# ML estimates for known or invented materials (not calculations)

| crystal | symmetry | system | theory | remark | result |
|---|---|---|---|---|---|
| PtPbF6 | R-3m, no. 166 | - | ML-DFT-HSE06 | - | electronic permittivity 3.1 |
| a-Si0.63Zr0.2B0.17O1.915 | - | - | ML-r²SCAN with HSE06's shift | a learned potential made the glass; this method failed a lab check | predicted Tauc gap 6.0 eV |
| PdMnK4O6 | C2, no. 5 | - | ML-DFT-HSE06 | - | predicted band gap 2.8 eV |
| AcCeSbO2 | I4mm, no. 107 | - | ML-DFT-HSE06 | - | predicted band gap 0.0 eV |
| a-SiYSrScOxNy (Si:Y:Sr:Sc = 61:28:8:3, O:N = 64:36) | - | - | an ML model of a learned potential | - | density 3.7 g/cm³ |
| ordered In0.5Al0.5F3 | R-3, no. 148 | vacant F site (Va_F), at the allowed chemical potentials that minimize its formation energy | ML-r²SCAN with HSE06 band edges | further charges may be stable | formation energy with Fermi level in mid gap 0.1 eV |
| Rb2SeCl4 | Pnma, no. 62 | (010)-oriented surface | ML-DFT-r2SCAN | - | ionization potential 6.1 eV |
| Ge0.5625Si0.4375–Ge0.03125Si0.96875 heterointerface grown on Ge(110) | - | - | ML-HSE06 with spin–orbit coupling | this method failed a lab check | hole barrier from the first layer into the second 0.3 eV |